Values estimated by a neural network for real and hypothetical materials (not first-principles results)

ML-DFT-r2SCAN predicts that amorphous Ta0.6Si0.4O1.4N0.6 (remark: a learned potential made the glass) has a static dielectric constant of 14.
ML-DFT-r2SCAN gives amorphous Ta73Sr27 oxide (remark: a learned potential made the glass) a static dielectric constant of 16.
ML-DFT-r2SCAN gives amorphous 94.2In2O3–5.8TeO2 (mol%) (remark: a learned potential made the glass) a static dielectric constant of 16.
ML-DFT-r2SCAN gives amorphous 50.4In2O3–33.1SnO2–16.5SiO2 (mol%) (remark: a learned potential made the glass) a static dielectric constant of 15.
ML-DFT-r2SCAN predicts that tin oxynitride glass (N/(N+O) = 0.73) (remark: a learned potential made the glass) has a static dielectric constant of 21.
ML-DFT-r2SCAN predicts that amorphous 29.9Al2O3–57.1HfO2–13ZrO2 (mol%) (remark: a learned potential made the glass) has a static dielectric constant of 15.
ML-DFT-r2SCAN predicts that amorphous 93.6WO3–6.4Y2O3 (mol%) (remark: a learned potential made the glass) has a static dielectric constant of 11.
ML-DFT-r2SCAN predicts that amorphous Ga44As12Ge7Se37 (remark: a learned potential made the glass) has a static dielectric constant of 15.
ML-DFT-r2SCAN predicts that amorphous Ba42Li39Zn19 oxide (remark: a learned potential made the glass) has a static dielectric constant of 15.
ML-DFT-r2SCAN gives amorphous C58Nb19N17Si6 (density 2.987 g/cm³) (remark: a learned potential made the glass) a static dielectric constant of 15.
ML-DFT-r2SCAN gives amorphous 46.7TiO2–19.8P2O5–33.5HfO2 (mol%) (remark: a learned potential made the glass) a static dielectric constant of 13.
ML-DFT-r2SCAN predicts that amorphous Si24Ge14Sb2Sn60 (remark: a learned potential made the glass) has a static dielectric constant of 25.
ML-DFT-r2SCAN predicts that amorphous Fe36C40Si24 (density 1.887 g/cm³) (remark: a learned potential made the glass) has a static dielectric constant of 15.
ML-DFT-r2SCAN gives amorphous H41Si29N22O8 (density 2.362 g/cm³) (remark: a learned potential made the glass) a static dielectric constant of 6.2.
ML-DFT-r2SCAN predicts that amorphous S62Si28Ti10 oxide (remark: a learned potential made the glass) has a static dielectric constant of 6.4.
ML-DFT-r2SCAN gives amorphous 44SnO2–34TiO2–22ZnO (mol%) (remark: a learned potential made the glass) a static dielectric constant of 18.